Estimated by a model fitted to DFT

tetragonal barium tungstate (101) with a monoclinic tantalum diantimonide (001) overlayer was studied in ML-estimated r2SCAN+rVV10 (remark: this method failed a lab check: work of separation), where its work of separation equals 1.45 J/m². P-6m2 TaN(10-10) on Fd-3m CoAl2O4(100) was studied in ML-estimated r2SCAN+rVV10 (remark: this method failed a lab check: work of separation), where its work of separation equals 1.77 J/m².